crystalline HfNbC2 on a-Al2O3 by ML-DFT-r2SCAN (remark: a learned potential made the glass; this method failed a lab check) → EWF 3.87 eV
crystalline niobium carbide on a-HfSiO4 by ML-DFT-r2SCAN (remark: a learned potential made the glass; this method failed a lab check) → EWF 4.38 eV
crystalline NbTaN2 on a-HfO2 by ML-DFT-r2SCAN (remark: a learned potential made the glass; this method failed a lab check) → EWF 4.49 eV
crystalline Hf3AlN4 on a-Al2O3 by ML-DFT-r2SCAN (remark: a learned potential made the glass; this method failed a lab check) → EWF 4.51 eV
Y3Nb on a-ZrO2 by ML-DFT-r2SCAN (remark: a learned potential made the glass; this method failed a lab check) → EWF 3.57 eV
PbSc on a-ZrO2 by ML-DFT-r2SCAN (remark: a learned potential made the glass; this method failed a lab check) → EWF 3.57 eV
largely disordered Tl3Pt on a-HfO2, with 4.5 O/nm² at the interface by ML-DFT-r2SCAN (remark: a learned potential made the glass; this method failed a lab check) → EWF 5.14 eV
crystalline Ir3BaN4 on amorphous Al2O3 by ML-DFT-r2SCAN (remark: a learned potential made the glass; this method failed a lab check) → EWF 3.97 eV
crystalline HfTaC2 on a-ZrO2, with 7 O/nm² at the interface by ML-DFT-r2SCAN (remark: a learned potential made the glass; this method failed a lab check) → EWF 3.57 eV
Ag3Hf on a-HfO2 by ML-DFT-r2SCAN (remark: a learned potential made the glass; this method failed a lab check) → EWF 3.71 eV
Ba3La on amorphous SiO2 by ML-DFT-r2SCAN (remark: a learned potential made the glass; this method failed a lab check) → EWF 2.85 eV
LuTc on amorphous ZrO2 with 4.5 O/nm² between them by ML-DFT-r2SCAN (remark: a learned potential made the glass; this method failed a lab check) → EWF 3.53 eV
AgSr on amorphous Al2O3 by ML-DFT-r2SCAN (remark: a learned potential made the glass; this method failed a lab check) → EWF 3.28 eV
MnCd on amorphous Al2O3 by ML-DFT-r2SCAN (remark: a learned potential made the glass; this method failed a lab check) → EWF 3.91 eV
Nb3Ir on a-HfO2, with 7 O/nm² at the interface by ML-DFT-r2SCAN (remark: a learned potential made the glass; this method failed a lab check) → EWF 4.21 eV
HfTi on a-Al2O3 by ML-DFT-r2SCAN (remark: a learned potential made the glass; this method failed a lab check) → EWF 3.68 eV
crystalline NbAlN2 on amorphous HfSiO4 with 4.5 O/nm² between them by ML-DFT-r2SCAN (remark: a learned potential made the glass; this method failed a lab check) → EWF 4.62 eV
Hf3Zr on a-Al2O3 by ML-DFT-r2SCAN (remark: a learned potential made the glass; this method failed a lab check) → EWF 3.67 eV
crystalline Tc3Mo on a-Al2O3 by ML-DFT-r2SCAN (remark: a learned potential made the glass; this method failed a lab check) → EWF 4.44 eV
crystalline Nb3YN4 on a-HfSiO4, with 4.5 O/nm² at the interface by ML-DFT-r2SCAN (remark: a learned potential made the glass; this method failed a lab check) → EWF 4.85 eV
crystalline NbZr on amorphous Al2O3 with 4.5 O/nm² between them by ML-DFT-r2SCAN (remark: a learned potential made the glass; this method failed a lab check) → EWF 3.69 eV
Sr3Fe on a-ZrO2, with 2 O/nm² at the interface by ML-DFT-r2SCAN (remark: a learned potential made the glass; this method failed a lab check) → EWF 3.50 eV
Ni3W on a-HfSiO4 by ML-DFT-r2SCAN (remark: a learned potential made the glass; this method failed a lab check) → EWF 4.48 eV
crystalline Cr3Al on amorphous HfO2 with 7 O/nm² between them by ML-DFT-r2SCAN (remark: a learned potential made the glass; this method failed a lab check) → EWF 4.33 eV